Surrogate-model predictions

| crystal | space group | case | method | remark | E_C − ε(+2/0) [eV] |
|---|---|---|---|---|---|
| zinc-blende GaAs | F-43m | Si occupying one Ga site next to substitutional Te on the As site | ML-estimated HSE06 | shallow levels aren't counted | 0.13 |